According to ML-DFT-r2SCAN, orthorhombic SrYPd [#63] has a solar absorptance α$_{s}$ (opaque) of 42.9 %.

According to ML-r²SCAN+rVV10, monoclinic Al$_{2}$Ga$_{6}$BiAs$_{7}$ [#8] has a single-crystal elastic constant C13 of 38 GPa.

At the ML-DFT-r2SCAN level, rhombohedral SGeO$_{3}$(01$\bar{1}$2) surface [#161] shows an energy of filled surface states above the top of the valence band of 0.225 eV.

At the ML-r²SCAN+rVV10 level, tetragonal CsZnSb [#129] shows a F$_{vib}$(600 K) of -257 meV/atom.

At the ML-DFT-r2SCAN level, cubic ScSi$_{2}$In [#225] shows an imaginary part of the interband dielectric function at 0.5 eV of 63.

At the ML-DFT-r2SCAN level, Ba26Be4Ag3P19 [P31m] (at 300 K) shows a median group velocity of heat-carrying phonons of 1.74 km/s.

According to ML-DFT-r2SCAN, monoclinic Zr$_{2}$Mn$_{2}$C$_{2}$N [#12] has a largest magnetic moment from the spin density integrated over an atomic sphere of 2.25 Bohr magnetons.

At the ML-DFT-r2SCAN level, monoclinic Ca$_{2}$HfO(PO$_{4}$)$_{2}$ [#9] shows a band strength A of the most intense IR absorption of 1316 km/mol.